Estimates, from a fitted model

Columns: ML-estimated resistivity ρ [μΩ·cm]; ML-estimated thermal conductivity [W/(m K)]; ML-estimated enthalpy of formation from the elements [eV/atom]; ML-estimated highest phonon frequency [wavenumbers]
intermetallic NdPtAl3: 37.2, 23.0, -0.91, 344
Co3TePt3Se8: 185, 1.80, -0.33, 258
NdAl1.3Si0.7: 69, 8.5, -0.70, 386
intermetallic Nd0.9Sm0.1: 99, 8.3, -0.05, 124
ErGe2Ni10: 75, 11.8, -0.36, 313
Y2Ti: 92, 9.3, -0.04, 182
zirconium oxide Zr3O2 [P63/mmc, no. 194]: 97, 7.3, -2.37, 476
intermetallic LuCd: 26.5, 30.6, -0.37, 116
cerium carbide Ce23C6: 133, 7.0, -0.24, 330
intermetallic Yb3Fe6Co8 [Fmmm, no. 69]: 46.9, 20.0, -0.14, 294
TlAs2Au2: 58, 13.5, -0.07, 208
NiSbO: 28.8, 28.9, -0.84, 461
RbEu(FeP)4 [P4/mmm]: 119, 3.76, -0.73, 437
thulium ruthenium germanide TmRu4Ge2: 165, 7.6, -0.45, 315
niobium rhodium carbide Nb4RhC3: 67, 19.5, -0.61, 654
intermetallic SmHg: 65, 13.1, -0.60, 93.6
intermetallic SrFePt: 65, 13.3, -0.44, 204
zirconium hafnium carbide Zr4HfC5: 41.3, 30.2, -1.08, 579
CaMn12Os4: 189, 4.89, -0.05, 313
Fe(CMo)2: 72, 19.0, -0.12, 683
terbium gallium oxide Tb3GaO: 50, 16.6, -1.56, 377
intermetallic GdLuZn: 87, 10.8, -0.32, 145
hafnium tungsten sulfide HfW3S4: 175, 7.0, -0.87, 408
intermetallic PrCrAu4 [Pbam, no. 55]: 76, 10.7, -0.42, 194
nickel cobalt germanide Ni0.375Co0.875Ge: 53, 16.1, -0.24, 331
zirconium tin sulfide ZrSnS: 45.8, 20.1, -1.26, 295
intermetallic CrGa2: 85, 12.1, -0.12, 249
intermetallic Sm2Zn3Ir: 67, 12.4, -0.52, 210
neodymium nickel gallium nitride NdNi2Ga2N: 40.1, 20.8, -0.73, 484
lithium terbium germanide LiTbGe [P-62m, no. 189]: 101, 2.77, -0.77, 313
IrNi7: 10.7, 73, -0.01, 285
NiHO2: 115, 7.9, -1.09, 1733